ML-HSE06+SOC predicts that In0.5Al0.5P/Hg0.0625Zn0.9375Se0.875Te0.125 on InP(001) (remark: this method failed a lab check) has an electron barrier from the first layer into the second of -0.18 eV.